Task: estimate the ML-HSE06 result for a (001)-oriented surface of monoclinic K2 O4 Sr1 Zn2 [C2] (from the bulk band edges).
Answer: ionization potential 3.7 eV

Q: What does ML-r2SCAN+rVV10 give for a (0001)-oriented surface of trigonal Br1 Ce1 Cl4 Na1 [P3m1] (from the bulk band edges)?
A: The ionization potential is 8.0 eV.

Q: What does ML-HSE06 give for a (10-11)-oriented surface of trigonal S1 Se2 Y2 [P-3m1] (from the bulk band edges)?
A: The ionization potential is 6.1 eV.

Q: What does ML-r²SCAN give for the (001) surface of Ca2BeN2 [I4/mmm] (from the bulk band edges)?
A: The ionization potential is 2.0 eV.

Q: What does ML-r²SCAN give for a (011)-oriented surface of triclinic B2 Ge2 O5 [P1] (from the bulk band edges)?
A: The ionization potential is 6.3 eV.

Q: What does ML-r²SCAN give for a (100)-oriented surface of cubic Au3 Bi4 Y3 [I-43d] (from the bulk band edges)?
A: The ionization potential is 4.5 eV.

Q: What does ML-HSE06 give for a (100)-oriented surface of orthorhombic gallium(III) sulfide [Pnma] (from the bulk band edges)?
A: The ionization potential is 7.1 eV.

Q: What does ML-HSE06 give for the (110) surface of CsKO [I4/mmm] (from the bulk band edges)?
A: The ionization potential is 2.5 eV.

Q: What does ML-HSE06 give for a (1-10)-oriented surface of triclinic Mo1 Se4 [P-1] (from the bulk band edges)?
A: The ionization potential is 5.3 eV.

Q: What does ML-r²SCAN give for the (31-1) surface of Li2GeS3 [C2/c] (from the bulk band edges)?
A: The ionization potential is 6.0 eV.

Task: estimate the ML-r2SCAN+rVV10 result for the (113) surface of Be3Te5 [P42/nnm] (from the bulk band edges).
Answer: ionization potential 5.1 eV

Q: What does ML-HSE06 give for the (010) surface of AgInSe2 [Pna21] (from the bulk band edges)?
A: The ionization potential is 6.1 eV.

Task: estimate the ML-HSE06 result for a (101)-oriented surface of tetragonal As2 Ga3 In1 Sb2 [I-42d] (from the bulk band edges).
Answer: ionization potential 4.8 eV

Task: estimate the ML-r²SCAN result for a (101)-oriented surface of orthorhombic Mg1 Si1 Sr1 [Pnma] (from the bulk band edges).
Answer: ionization potential 2.5 eV

Task: estimate the ML-r²SCAN result for a (001)-oriented surface of tetragonal Ag1 Au2 S4 Ta1 [P-42m] (from the bulk band edges).
Answer: ionization potential 4.3 eV

Q: What does ML-r²SCAN give for a (110)-oriented surface of orthorhombic Al1 N11 Zn1 Zr1 [Pna2<sub>1</sub>] (from the bulk band edges)?
A: The ionization potential is 6.4 eV.

Q: What does ML-r2SCAN+rVV10 give for a (20-1)-oriented surface of monoclinic Ag2 F4 O2 Te1 [C2/m] (from the bulk band edges)?
A: The ionization potential is 7.0 eV.

Q: What does ML-r²SCAN give for a (100)-oriented surface of monoclinic Ga2 Li2 S1 Se3 [C2] (from the bulk band edges)?
A: The ionization potential is 6.6 eV.

Q: What does ML-HSE06 give for a (10-1)-oriented surface of monoclinic K1 La2 Nb1 O6 [C2/m] (from the bulk band edges)?
A: The ionization potential is 6.1 eV.

Q: What does ML-r²SCAN give for a (131)-oriented surface of monoclinic silica [P2/m] (from the bulk band edges)?
A: The ionization potential is 9.3 eV.

Task: estimate the ML-r²SCAN result for a (0001)-oriented surface of trigonal O6 Si1 Sr1 Te1 [P312] (from the bulk band edges).
Answer: ionization potential 4.4 eV

Q: What does ML-HSE06 give for a (100)-oriented surface of orthorhombic rubidium hypophosphite [Pnma] (from the bulk band edges)?
A: The ionization potential is 6.7 eV.

Q: What does ML-r2SCAN+rVV10 give for a (010)-oriented surface of orthorhombic Cs1 Rh1 S4 Sn1 [P2<sub>1</sub>2<sub>1</sub>2<sub>1</sub>] (from the bulk band edges)?
A: The ionization potential is 5.2 eV.

Q: What does ML-HSE06 give for the (001) surface of Tl3Cd2InAgAu3S7 [I-42m] (from the bulk band edges)?
A: The ionization potential is 4.9 eV.